Q: What does ML-r2SCAN+rVV10 give for the Ta (110)/La2O3 (0001) (A-type sesquioxide structure) interface (remark: this method failed a lab check)?
A: The work of separation is 1.7 J/m².

Task: estimate the ML-r2SCAN+rVV10 result for CuZn(110) on Sn-ended Zr2SnC(0001) (211 MAX structure) (remark: this method failed a lab check).
Answer: work of separation 2.2 J/m²

Task: estimate the ML-r2SCAN+rVV10 result for the Bi (0001)/TeO2 (100) (paratellurite structure) interface (remark: this method failed a lab check).
Answer: work of separation 0.2 J/m²

Task: estimate the ML-r2SCAN+rVV10 result for Ru(0001) on Ga2O3(01−12) (corundum structure) (remark: this method failed a lab check).
Answer: work of separation 2.0 J/m²

Task: estimate the ML-r2SCAN+rVV10 result for the Bi (0001)/LiYF4 (101) (scheelite structure) interface (remark: this method failed a lab check).
Answer: work of separation 0.2 J/m²

Q: What does ML-r2SCAN+rVV10 give for the Fe (110)/Ta2C (0001) (anti-CdI2 structure) interface (remark: this method failed a lab check)?
A: The work of separation is 5.4 J/m².

Q: What does ML-r2SCAN+rVV10 give for the Cd (0001)/OsO2 (110) (rutile structure) interface (remark: this method failed a lab check)?
A: The work of separation is 1.5 J/m².

Q: What does ML-r2SCAN+rVV10 give for Rh(111) on B-ended HfB2(0001) (aluminium diboride structure) (remark: this method failed a lab check)?
A: The work of separation is 5.2 J/m².